# Values estimated by a neural network for known or invented materials

formula & space group & system & method & remark & result \\
\hline
CsNaHgS2 & Cmme & (021) surface & ML-r²SCAN+rVV10 & - & VBM depth below vacuum 4.22 eV \\
Sc2Al3SbPd7 & P4/mmm & - & ML-DFT-r2SCAN & - & Drude plasma frequency 4.43 eV \\
amorphous Hf50Y24Si21B5 oxide & - & - & ML-r²SCAN+rVV10 & a learned potential made the glass & formation energy -3.55 eV per atom \\
AgCrSnSe2S2 & Imm2, orthorhombic & - & ML-vdW-DF3-opt2 & - & predicted Eg 0.14 eV \\